# Estimates from a network trained on simulations for materials that may not exist

CdSnSbP [No. 9], Li_Cd / ML-DD-RSH-CAM (remark: further charges may be stable) / transition level above valence band (0/-1) 0.00 eV